Estimates from a network trained on simulations for materials that may not exist (not first-principles results).

a-SiTiScON (26.4 at.% Si, 6.7 at.% Ti, 2.1 at.% Sc, 55.7 at.% O and 9.1 at.% N) by an ML model of a learned potential => mass density ρm 2.60 g/cm^3
a-Te-As-Sb (37 at.% As and 13 at.% Sb, balance Te) by an ML model of a learned potential => mass density ρm 5.57 g/cm^3
amorphous Ge35As30Te27Se8 by an ML model of a learned potential => mass density ρm 5.03 g/cm^3
amorphous Si57Gd43 oxide by an ML model of a learned potential => mass density ρm 3.93 g/cm^3
a-Se-Sb-Ga (32 at.% Sb and 31 at.% Ga, balance Se) by an ML model of a learned potential => mass density ρm 5.21 g/cm^3
amorphous As33S17Mg15Te35 by an ML model of a learned potential => mass density ρm 4.50 g/cm^3
a-Te-As (11 at.% As, balance Te) by an ML model of a learned potential => mass density ρm 5.79 g/cm^3
amorphous Ge27Si11Sb13Se49 by an ML model of a learned potential => mass density ρm 4.39 g/cm^3
a-GaScON (36.9 at.% Ga, 4.1 at.% Sc, 54.3 at.% O and 4.7 at.% N) by an ML model of a learned potential => mass density ρm 4.28 g/cm^3
amorphous Si21Ge4Sb55Se20 by an ML model of a learned potential => mass density ρm 4.99 g/cm^3
amorphous aluminum silicon tantalum oxide (Si/(Al+Si+Ta) = 0.45, Ta/(Al+Si+Ta) = 0.07) by an ML model of a learned potential => mass density ρm 2.88 g/cm^3
amorphous silicon strontium tantalum titanium oxide (Sr/(Si+Sr+Ta+Ti) = 0.34, Ta/(Si+Sr+Ta+Ti) = 0.18, Ti/(Si+Sr+Ta+Ti) = 0.1) by an ML model of a learned potential => mass density ρm 4.30 g/cm^3
amorphous strontium silicon lanthanum oxide (Si/(Sr+Si+La) = 0.35, La/(Sr+Si+La) = 0.23) by an ML model of a learned potential => mass density ρm 4.37 g/cm^3
a-LaAlON (25.2 at.% La, 18.2 at.% Al, 39.6 at.% O and 17 at.% N) by an ML model of a learned potential => mass density ρm 5.11 g/cm^3
amorphous Se92Y8 oxide by an ML model of a learned potential => mass density ρm 3.77 g/cm^3
a-S-Te-Sn (36 at.% Te and 12 at.% Sn, balance S) by an ML model of a learned potential => mass density ρm 4.10 g/cm^3
a-Te-Ga-As (39 at.% Ga and 3 at.% As, balance Te) by an ML model of a learned potential => mass density ρm 5.08 g/cm^3
amorphous Al50Se43Mg7 oxide by an ML model of a learned potential => mass density ρm 3.27 g/cm^3
a-Se-Te-As-Ge (19 at.% Te, 13 at.% As and 5 at.% Ge, balance Se) by an ML model of a learned potential => mass density ρm 4.51 g/cm^3
amorphous Ge24Si33Sb4Te28Se11 by an ML model of a learned potential => mass density ρm 4.41 g/cm^3
amorphous As33S24Te43 by an ML model of a learned potential => mass density ρm 4.67 g/cm^3
a-MgSiYON (19.8 at.% Mg, 16.8 at.% Si, 6.5 at.% Y, 44.4 at.% O and 12.5 at.% N) by an ML model of a learned potential => mass density ρm 3.28 g/cm^3
amorphous Sb54Al46 oxynitride with 13% N by an ML model of a learned potential => mass density ρm 4.35 g/cm^3
a-Te-As-Si-Ge (20 at.% As, 11 at.% Si and 2 at.% Ge, balance Te) by an ML model of a learned potential => mass density ρm 5.09 g/cm^3
a-Se-Si-Ge (20 at.% Si and 16 at.% Ge, balance Se) by an ML model of a learned potential => mass density ρm 3.51 g/cm^3
a-SiMgON (24 at.% Si, 19.6 at.% Mg, 33.8 at.% O and 22.5 at.% N) by an ML model of a learned potential => mass density ρm 2.80 g/cm^3
a-SiAlTaYON (14.5 at.% Si, 12.2 at.% Al, 6.3 at.% Ta, 4.1 at.% Y, 50.3 at.% O and 12.6 at.% N) by an ML model of a learned potential => mass density ρm 4.06 g/cm^3
a-SiYAlON (25.87 at.% Si, 11.41 at.% Y, 0.76 at.% Al, 45.85 at.% O and 16.11 at.% N) by an ML model of a learned potential => mass density ρm 3.44 g/cm^3
a-SiYTaON (18.3 at.% Si, 17.9 at.% Y, 2.7 at.% Ta, 42.8 at.% O and 18.3 at.% N) by an ML model of a learned potential => mass density ρm 4.46 g/cm^3
amorphous magnesium aluminum oxide (Al/(Mg+Al) = 0.28) by an ML model of a learned potential => mass density ρm 2.92 g/cm^3
a-Te-S-Si-As-Sb (20 at.% S, 11 at.% Si, 11 at.% As and 11 at.% Sb, balance Te) by an ML model of a learned potential => mass density ρm 4.57 g/cm^3
a-Se-Ga (21 at.% Ga, balance Se) by an ML model of a learned potential => mass density ρm 4.36 g/cm^3